the X1-La2SiO5(100)/orthorhombic GeS(100) heterointerface was studied in ML-r2SCAN+rVV10 with HSE06 band edges, where its ΔE_v (La2SiO5 relative to GeS) equals -2.5 eV. Within ML-r2SCAN+rVV10 with HSE06 band edges, C2/c LuNbO4(010) on P21/m HfSe3(101) is found to have a ΔE_v (LuNbO4 relative to HfSe3) of -3.4 eV. the rhombohedral BaSnF6(01-12)/tetragonal Sr4P2O(001) heterointerface was studied in ML-r2SCAN+rVV10 with HSE06 band edges, where its ΔE_v (BaSnF6 relative to Sr4P2O) equals -6.4 eV. the hexagonal GaN(10-10)/hexagonal PbI2(0001) [4H polytype] heterointerface was studied in ML-r2SCAN+rVV10 with HSE06 band edges, where its ΔE_v (GaN relative to PbI2) equals 0.4 eV. Within ML-r2SCAN+rVV10 with HSE06 band edges, the tetragonal CdZnTe2(112) [zincblende (110)]/TiSi2-type RuAl2(001) heterointerface, coincidence cell 2 is found to have a ΔE_v (CdZnTe2 relative to RuAl2) of -1.1 eV. Within ML-r2SCAN+rVV10 with HSE06 band edges, the cubic InSb(110)/cubic CaSe(100) heterointerface is found to have a ΔE_v (InSb relative to CaSe) of 1.1 eV. the chalcopyrite MgGeP2(001)/cubic NaF(100) heterointerface was studied in ML-r2SCAN+rVV10 with HSE06 band edges, where its ΔE_v (MgGeP2 relative to NaF) equals 4.1 eV. Within ML-r2SCAN+rVV10 with HSE06 band edges, the β-Ba2TiO4(001)/hexagonal ZnO(11-20) heterointerface is found to have a ΔE_v (Ba2TiO4 relative to ZnO) of -0.1 eV. the orthorhombic SiSe2(010)/orthorhombic Sr3As4(010) heterointerface was studied in ML-r2SCAN+rVV10 with HSE06 band edges, where its ΔE_v (SiSe2 relative to Sr3As4) equals -1.9 eV. Fm-3m NaCl(100) on P63/m AcBr3(10-10) was studied in ML-r2SCAN+rVV10 with HSE06 band edges, where its ΔE_v (NaCl relative to AcBr3) equals -0.4 eV. the anti-PbCl2-type Cs2S(101)/monoclinic Lu2SiO5(10-1) heterointerface was studied in ML-r2SCAN+rVV10 with HSE06 band edges, where its ΔE_v (Cs2S relative to Lu2SiO5) equals 2.9 eV. Within ML-r2SCAN+rVV10 with HSE06 band edges, the tetragonal BaO2(001)/monoclinic In6S7(101) heterointerface, coincidence cell 2 is found to have a ΔE_v (BaO2 relative to In6S7) of -1.3 eV. Within ML-r2SCAN+rVV10 with HSE06 band edges, the rhombohedral RbLuO2(0001)/orthorhombic LiC(112) heterointerface is found to have a ΔE_v (RbLuO2 relative to LiC) of 3.6 eV. Within ML-r2SCAN+rVV10 with HSE06 band edges, the tetragonal AlGaAs2(100) [zincblende (110)]/hexagonal InN(11-20) heterointerface is found to have a ΔE_v (AlGaAs2 relative to InN) of 0.8 eV. Within ML-r2SCAN+rVV10 with HSE06 band edges, the hexagonal Sr3GaN3(0001)/tetragonal BaCu2O2(100) heterointerface is found to have a ΔE_v (Sr3GaN3 relative to BaCu2O2) of 0.1 eV. Immm CsS(101) on Fd-3m Si(100) was studied in ML-r2SCAN+rVV10 with HSE06 band edges, where its ΔE_v (CsS relative to Si) equals -1.0 eV. the orthorhombic BeSiN2(010)/hexagonal InN(10-10) heterointerface was studied in ML-r2SCAN+rVV10 with HSE06 band edges, where its ΔE_v (BeSiN2 relative to InN) equals -1.2 eV. Within ML-r2SCAN+rVV10 with HSE06 band edges, R-3m KLaO2(10-14) on P42/nmc ZrO2(100) is found to have a ΔE_v (KLaO2 relative to ZrO2) of 0.2 eV. the monoclinic ScAl3N4(010) [wurtzite (11-20)]/cubic KCl(110) heterointerface was studied in ML-r2SCAN+rVV10 with HSE06 band edges, where its ΔE_v (ScAl3N4 relative to KCl) equals 2.2 eV. Within ML-r2SCAN+rVV10 with HSE06 band edges, the orthorhombic GeSe(100)/cubic Ge(111) heterointerface is found to have a ΔE_v (GeSe relative to Ge) of -0.7 eV. the orthorhombic MgB4(100)/tetragonal Ba2HfS4(001) heterointerface was studied in ML-r2SCAN+rVV10 with HSE06 band edges, where its ΔE_v (MgB4 relative to Ba2HfS4) equals 2.6 eV. Within ML-r2SCAN+rVV10 with HSE06 band edges, the trigonal Se(10-10)/cubic CdTe(111)A heterointerface, coincidence cell 2 is found to have a ΔE_v (Se relative to CdTe) of -0.4 eV. the cubic LiBr(100)/hexagonal Sc2O2S(0001) heterointerface was studied in ML-r2SCAN+rVV10 with HSE06 band edges, where its ΔE_v (LiBr relative to Sc2O2S) equals -0.8 eV. the tetragonal AlInAs2(001) [zincblende (100)]/cubic Rb2S(110) heterointerface, coincidence cell 3 was studied in ML-r2SCAN+rVV10 with HSE06 band edges, where its ΔE_v (AlInAs2 relative to Rb2S) equals 1.1 eV.